ML-r²SCAN with HSE06 band edges predicts that substitutional Si on the As site (Si(As)) in MgGeAs2 (magnesium germanium arsenide) (I-42d) (in the growth limit that most favours this defect) (remark: further charges may be stable) has a formation energy with Fermi level in mid gap of 1.7 eV.

ML-r²SCAN gives La2PdAu3Sc2 (P3m1) a shear modulus of 23 GPa.

ML-HSE06+SOC predicts that the AlAsP (62.5% P)/AlAsP (87.5% P) heterojunction on GaAs(001) (remark: this method failed a lab check) has an electron barrier from the first layer into the second of -0.1 eV.

ML-r²SCAN+rVV10 with HSE06 band edges gives RuAl(110) on TiO2-ended BaTiO3(001) (cubic perovskite structure) an electron barrier of 0.1 eV.

ML-HSE predicts that Ba2Ra4Ce3O12 (Imma) has a predicted band gap of 4.0 eV.

ML-r²SCAN+rVV10 predicts that a Mg(0001) coating on rutile-type ZnF2(110) (remark: this method failed a lab check) has a work of separation of 1.1 J/m².

ML-r²SCAN+rVV10 gives Sr3Au4Sb2 (C2/m) a bulk modulus of 59 GPa.

ML-HSE06+SOC predicts that the GaAsSb (56.25% Sb)/AlAsSb (81.25% Sb) heterojunction on AlSb(001) (remark: this method failed a lab check) has a hole barrier from the first layer into the second of 0.4 eV.

ML-r²SCAN+rVV10 with HSE06 band edges predicts that the F-43m BeSe(100)/P4_12_12 SiO2(001) heterointerface has a valence offset (film less substrate) of 3.0 eV.

ML-r²SCAN+rVV10 gives Mg(BF4)F (C2/c) a mean electron effective mass of 0.6 electron masses.

ML-r²SCAN+rVV10 predicts that the (12-32) surface of Lu3RhO6 (R-3) has a surface energy of 1.8 J/m².

ML-r²SCAN+rVV10 predicts that Al2SI (C2/c) (remark: without LO-TO splitting) has a highest zone-center phonon frequency of 499 cm⁻¹.

ML-r²SCAN+rVV10 with HSE06 band edges gives a Rh(001) coating on Al-terminated γ-LiAlO2-type LiAlO2(101) an electron barrier of 3.5 eV.

ML-r²SCAN gives BaRhBi (C2/m) a bulk modulus of 39 GPa.

ML-r²SCAN predicts that In3C2Cl (Pnma) has a predicted band gap of 0.5 eV.

ML-r²SCAN with HSE06 band edges predicts that substitutional Mg on the La site (Mg(La)) in La2CO5 (Cmc2_1) (in the growth limit that most favours this defect) (remark: further charges may be stable) has a formation energy with Fermi level in mid gap of 0.8 eV.

ML-r²SCAN gives the (010) surface of PbIn2ZrO7 (Imma) an ionization potential of 6.8 eV.

ML-HSE predicts that Sc3Pd2PtIn3 (P-62m) has a predicted band gap of 0.0 eV.

ML-r²SCAN predicts that CoNi2Ga7 (I4/mmm) has a plasma frequency of 5.7 eV.

ML-r²SCAN+rVV10 with HSE06 band edges gives interstitial Se in As2Se3 (P21/c) (in the growth that favours it most) (remark: further charges may be stable) a formation energy with Fermi level in mid gap of 1.0 eV.

ML-r²SCAN gives the YTi/amorphous Al2O3 interface (remark: a learned potential made the glass; this method failed a lab check) an effective work function of 3.4 eV.

ML-r²SCAN gives Mo in Ni at 850 K a free energy of segregation to grain boundaries of -0.3 eV.

ML-r²SCAN gives AlNbO3 (C2/m) a static dielectric constant of 12.

ML-HSE predicts that Co2(SSb4)3 (C2/c) has a predicted band gap of 0.2 eV.